Approximate values from a learned model for materials that may not exist.

When Dy2O2S (space group P-3m1) is calculated with ML-r2SCANh, the static dielectric constant is 13. We ran ML-HSE06 hybrid DFT on a substitutional Tm impurity at the Ni site in B12 Ni1 O54 S11 (space group P1) (remark: further charges may be stable; 4f levels left out) and found that its transition level above valence band (+1/0) is 1.9 eV. We ran ML-r2SCAN with HSE06 band edges on a Pt$_{3}$Pb/diamond (110) Schottky junction (remark: this method failed a lab check) and found that its electron barrier is 4.0 eV. We ran ML-r2SCAN+U on CdNp$_{2}$K$_{3}$F$_{12}$ (space group P2$_{1}$) and found that its estimated band gap is 1.3 eV.